Surrogate-model predictions

Compound & Theory & Remark & Work per unit area to separate the interface into two free surfaces [J/m²] \\
\hline
Immm V3B4(001)/I4/mcm SrS2(112) & ML-r²SCAN+rVV10 & this method failed a lab check: work of separation & 3.06 \\